Estimates, from a fitted model

Columns: ML-estimated band gap [eV]; ML-estimated room-temperature thermal conductivity [W/(m K)]; ML-estimated highest phonon frequency [cm⁻¹]; ML-estimated compression modulus [GPa]
Co0.8SZn0.2 | 1.21 5.1 386 89
As4Br16Cd11Ga4 | 2.45 0.84 262 25.9
Al0.29Ga0.71CuSe0.12S1.88 | 2.62 2.48 441 91
Zn0.48Mg0.52TeO4 | 3.51 10.4 812 158
Ca(YS2)2 | 2.97 2.43 339 69
RbNd(TeO3)2 | 3.55 1.14 764 38.9
KCdN | 0.79 5.7 386 52
RbHgInSe3 | 2.08 0.51 242 21.7
Mg4MoSSe9Sn2 | 1.39 1.01 366 42.5
Co(NCCl)2 | 3.72 3.21 2021 16.3
GdSc2BiS6 | 1.29 0.91 355 68
Fm-3m K0.8Na0.2Cl | 8.18 3.04 179 19.5
Ga1.4Sc0.6Te3 | 0.71 1.17 276 31.3
CaW0.24Mo0.76O4 | 4.29 3.09 912 81
LaDy3O6 | 5.09 3.32 605 144
Li2ZnCl3.95I0.05 | 6.15 1.10 349 30.0